Machine-learning estimates for materials that may not exist (not simulated directly)

Task: estimate the ML-DFT-r2SCAN result for Al4FeIn3 (space group No. 123).
Answer: incompressibility 70 GPa